Estimates only: a machine-learned model predicted what each named method would give, and no value below is a calculation or measurement. Some random noise has been added.

The estimated HSE06 value of the neutral binding energy (referenced to the two isolated neutral defects, positive if pairing is favoured) for Na at an interstitial site immediately neighbouring interstitial Cl in ZnTe is 2.08 eV.
Applied to a single Sb atom replacing Se in the first coordination shell of Cr on the W sublattice in WSe2 (P63/mmc), estimated HSE06 gives the pair stabilization energy (energy saved by combining two neutral defects into a neutral complex) as 0.56 eV.
For reference, the estimated HSE06 pair dissociation energy (energy needed to split the neutral pair into isolated neutral defects) for substitutional Se on the O site as a nearest neighbour of a single O vacancy in orthorhombic Si2N2O is -0.1 eV.
Based on estimated HSE06, the complex binding energy (sum of the two neutral formation energies minus that of the neutral pair) for interstitial Mo with the H_O substitutional defect as its nearest neighbour in Sc2O3 (Ia-3) is estimated at about 2.9 eV.
Turning to bixbyite In2O3 containing F occupying one O site and a single H atom replacing O as nearest neighbours, the estimated HSE06 neutral complex binding energy amounts to 0.4 eV.
If you need the pair binding energy (energy of the isolated neutral defects minus that of the neutral pair) for interstitial Cu as a nearest neighbour of Na at a site normally held by Si in SiO2 (P3221), estimated HSE06 gives 8.9 eV.
When an extra Cu atom between lattice sites next to a single Zn interstitial in HfZrO4 is treated with estimated HSE06, the pair dissociation energy (energy needed to split the neutral pair into isolated neutral defects) is 0.3 eV.
Q: What is the estimated HSE06 pair binding energy for the nearest-neighbour pair of the Ta-on-Ti substitution and a single W atom replacing Sr in SrTiO3 (I4/mcm) (remark: all defects neutral)? A: about 0.41 eV.
